According to ML-r2SCAN, SbPd on amorphous Al2O3 (remark: a learned potential made the glass) has a unrelaxed work of separation of 0.2 J/m².

At the ML-r2SCAN level, V3Pt in contact with AlGaN2 (10-10) shows an interface energy of 1.7 J/m².

At the ML-r2SCAN level, a dilute Mg solute in Pd (Fm-3m) shows a heat of solution from its element of -2.2 eV.

According to ML-r2SCAN, the (001) surface of Hf2Te3 (C2/m) has a work function of 3.8 eV.